Surrogate-model predictions

The -1 state of diffusing Co interstitials in HfO2 in Pca21 (polar orthorhombic) was studied in ML-r2SCAN, where its rate-limiting migration barrier equals 1.05 eV.